Estimated by a model fitted to DFT

| formula | method | remark | result |
|---|---|---|---|
| Ba₂PCl(0001)/CdTe(111)A | estimated r²SCAN+rVV10 | - | work per unit area to separate the interface into two free surfaces 0.6 J m-2 |
| La(001) on KCl(001) (rock salt structure) | estimated r²SCAN+rVV10 | this method failed a lab check: a work of adhesion's change between two substrates | reversible work per unit area to separate the interface into two free surfaces 0.4 J m-2 |